Np6CI12 (space group R-3, #148) by ML-r2SCAN+rVV10 shifted to the HSE06 gap -> maximum theoretical PV efficiency for a 0.5-micrometer-thick absorber (direct absorption only) 23 %
SnCo4F16 (space group P21/c, #14) by ML-r2SCAN+U shifted to the HSE06 gap -> maximum theoretical PV efficiency for a 0.5-micrometer-thick absorber (direct absorption only) 0 %
Cs7RbTa4F28 (space group C2/c) by ML-r2SCAN shifted to the HSE06 gap+SOC -> maximum theoretical PV efficiency for a 0.5-micrometer-thick absorber (direct absorption only) 0 %
Al6Sr10Si13N30 (space group P1, #1) by ML-r2SCAN shifted to the HSE06 gap -> maximum theoretical PV efficiency for a 0.5-micrometer-thick absorber (direct absorption only) 0 %
LaGeO2N (space group C2/c, #15) by ML-r2SCAN+rVV10 shifted to the HSE06 gap -> maximum theoretical PV efficiency for a 0.5-micrometer-thick absorber (direct absorption only) 0 %
Dy2YMg3P3O3 (space group P4/nmm) by ML-r2SCAN shifted to the HSE06 gap -> maximum theoretical PV efficiency for a 0.5-micrometer-thick absorber (direct absorption only) 13 %
MgS2O7 (space group P21) by ML-r2SCAN shifted to the HSE06 gap -> maximum theoretical PV efficiency for a 0.5-micrometer-thick absorber (direct absorption only) 0 %
NH4WCl6 (space group C2/c) by ML-r2SCAN+U+rVV10 shifted to the HSE06 gap -> maximum theoretical PV efficiency for a 0.5-micrometer-thick absorber (direct absorption only) 15 %